# Predictions of a model fitted to DFT for real and hypothetical materials (not calculations)

Q: What does ML-r2SCAN+rVV10 with HSE06 band edges give for the XeIF7(001)/Ge(100) heterojunction, lattice match 2?
A: The hole barrier from XeIF7 into Ge is -3.30 eV.

Q: What does ML-r²SCAN give for LaAl2CoBRu [P4/mmm]?
A: The orientation-averaged linear expansion coefficient α(300 K) is 8.0 ppm/°C.

Task: estimate the ML-r2SCAN+rVV10 result for Ag(111) on an Al-terminated 211 MAX-structured Ta2AlC(0001) substrate (remark: this method failed a lab check).
Answer: work of separation 2.68 J/m2

Q: What does ML-r2SCAN+rVV10 give for Nb3W5InSe [I4mm]?
A: The estimated band gap is 0.00 eV.

Q: What does ML-r²SCAN give for an Y3Al electrode on a-ZrO2 (remark: a learned potential made the glass)?
A: The unrelaxed work of separation is 4.41 J/m2.

Q: What does ML-r²SCAN give for LaZr2Ga5 [Immm]?
A: The resistivity ρ at 300 K is 38.1 micro-ohm cm.

Task: estimate the ML-GW (G0W0 from r2SCAN) result for KCaNdSiO5 [P4/nmm] (remark: 4f levels left out).
Answer: estimated band gap 6.64 eV

Task: estimate the ML-r²SCAN result for the (01-12) surface of Ti2Nb3In [P-3m1].
Answer: E_vac − E_F 4.36 eV

Q: What does ML-r2SCAN with HSE06 band edges give for ZrN on CdZnTe2(110) (remark: this method failed a lab check)?
A: The E_c − E_F at the interface is 0.56 eV.

Task: estimate the ML-r²SCAN result for amorphous Y29In22Se49 (remark: a learned potential made the glass).
Answer: total dielectric constant (electronic + ionic) 22.5

Q: What does ML-r2SCAN+rVV10 give for glassy 52.7Al2O3–26SiO2–21.4WO3 (mol%) (remark: a learned potential made the glass)?
A: The formation energy relative to the pure elements is -2.96 eV per atom.

Task: estimate the ML-r2SCAN+rVV10 with HSE06 band edges result for the PbS(100)/BaSnO3(110) heterojunction.
Answer: hole barrier from PbS into BaSnO3 2.85 eV

Q: What does ML-HSE06 give for interstitial H (H(i)) in AgSnO(AsO4) [C2/c] (remark: further charges may be stable)?
A: The (+/0) charge transition level above the VBM is 2.30 eV.

Q: What does ML-r2SCAN+rVV10 give for a TmNiSb(110)/tetragonal PbTiO3(100) junction (remark: this method failed a lab check)?
A: The work of separation is 1.63 J/m2.

Task: estimate the ML-r2SCAN+rVV10 with HSE06 band edges result for a Nb2C(201) contact on hexagonal BN(0001) (remark: this method failed a lab check).
Answer: E_c − E_F at the interface 1.83 eV

Q: What does ML-r2SCAN+rVV10 with HSE06 band edges give for Li substituting for Cd (Li(Cd)) in CdInPS [R3m] (in the growth that favours it most) (remark: further charges may be stable)?
A: The E_form (E_F at midgap) is 0.72 eV.

Task: estimate the ML-r²SCAN result for largely disordered Sr on amorphous Al2O3 with 2 O/nm² between them (remark: a learned potential made the glass; this method failed a lab check).
Answer: gate electrode EWF 3.12 eV

Q: What does ML-r²SCAN give for RhGaO3 [P21/m] (remark: without LO-TO splitting)?
A: The maximum zone-center phonon frequency (no LO-TO splitting) is 722 1/cm.

Q: What does ML-r2SCAN+rVV10 give for CuVS4(10-1) surface [P2/m]?
A: The E_vac − E_F is 5.73 eV.

Task: estimate the ML-r²SCAN result for a neutral Ag vacancy (V(Ag)) in CoTi2Ag4 [C2/m] (Ag-rich).
Answer: E_f 0.96 eV

Q: What does ML-r2SCAN+rVV10 give for C9H16I2O6 [Cc]?
A: The effective mass of electrons is 10.3 mₑ.

Task: estimate the ML-r²SCAN result for Ba5(AsO4)3Cl apatite.
Answer: effective mass of electrons 0.47 mₑ

Task: estimate the ML-r2SCAN+rVV10 result for Zr2MgRh [R3m].
Answer: plasma energy ħω_p 3.23 eV

Task: estimate the ML-HSE06 + SOC result for Zn0.5625Cd0.4375Se/CdS0.625Se0.375 on In0.625Ga0.375As(001) (remark: this method failed a lab check).
Answer: electron barrier from Zn0.5625Cd0.4375Se into CdS0.625Se0.375 -0.29 eV